Estimates for ideal, clean interfaces

compound	method	remark	result
VSi2(0001) (C40 structure)–Ca(111) interface	estimated r2SCAN+rVV10	this method has passed no lab check, and failed one on pairs that react	work of interfacial separation per unit area 1.92 J/m2
α-W(110)/CsCuO(100) interface	estimated r2SCAN+rVV10	this method failed a lab check: work of separation	interface separation energy 1.33 J/m2
Zr3Te(100)/Sr2Ta2O7(010) interface	estimated r2SCAN+rVV10	this method failed a lab check: work of separation	interface separation energy 1.48 J/m2
Pb(111) on CoSi2(111) (fluorite structure)	estimated r2SCAN+rVV10	this method has passed no lab check, and failed one on pairs that react	work of interfacial separation per unit area 1.71 J/m2
P4/mbm YB4(110) on Pm-3m SrMg(100)	estimated r2SCAN+rVV10	-	interface separation energy 2.72 J/m2
SrSn(111)/Nb2AlC(0001) interface	estimated r2SCAN+rVV10	-	interface separation energy 2.46 J/m2
Sr-ended SrZrO3(010) (orthorhombic perovskite structure)–Pt(111) interface	estimated r2SCAN+rVV10	this method failed a lab check: a work of adhesion's change between two substrates	work of interfacial separation per unit area 1.22 J/m2
Ca4P2O(001)/SiC2N4(100) interface	estimated r2SCAN+rVV10	-	interface separation energy 0.75 J/m2
SrNbO3(010)/YPt3(110) interface	estimated r2SCAN+rVV10	-	interface separation energy 3.29 J/m2
I4/m Ta4N5(001) on Fm-3m Pt(100)	estimated r2SCAN+rVV10	-	interface separation energy 3.54 J/m2
TiW(110) [bcc (110)]/CaAg(001) interface	estimated r2SCAN+rVV10	-	interface separation energy 2.22 J/m2
cubic ZnS(111)B/BiO2(111) interface	estimated r2SCAN+rVV10	-	interface separation energy 0.97 J/m2
P6/mmm HfB2(0001) on P63mc ZnO(11-20)	estimated r2SCAN+rVV10	this method failed a lab check: work of separation	interface separation energy 3.59 J/m2
MgB2(0001)/CaWO4(101) interface	estimated r2SCAN+rVV10	this method failed a lab check: work of separation	interface separation energy 0.83 J/m2
CoSi(100)/Fe(110) interface	estimated r2SCAN+rVV10	-	interface separation energy 3.95 J/m2
Ho(0001)/Ni2Ge(100) interface	estimated r2SCAN+rVV10	-	interface separation energy 3.4 J/m2
SmRh(110)/MgNb2O6(010) interface	estimated r2SCAN+rVV10	this method failed a lab check: work of separation	interface separation energy 1.99 J/m2
BaNb4O6(001)/CdO(100) interface	estimated r2SCAN+rVV10	this method failed a lab check: work of separation	interface separation energy 1.54 J/m2
ZrN(100)/NiS(11-20) interface	estimated r2SCAN+rVV10	-	interface separation energy 2.16 J/m2
Nb2C(100)/YNi2(110) interface	estimated r2SCAN+rVV10	-	interface separation energy 3.7 J/m2
I4/mmm In(001) on P4/mmm TiAl(001)	estimated r2SCAN+rVV10	-	interface separation energy 2.97 J/m2
AgAuF4(112)/InSe(0001) (P-6m2) interface	estimated r2SCAN+rVV10	-	interface separation energy 0.3 J/m2
P63/mmc V2AlC(0001) on P-4m2 CdZnTe2(100) [zincblende (110)]	estimated r2SCAN+rVV10	this method failed a lab check: work of separation	interface separation energy 2.24 J/m2